formula; space group; theory; predicted band gap [eV]
AgGe₃Pt₃RhSe₅; P2₁; ML-r2SCAN+D4; 0.16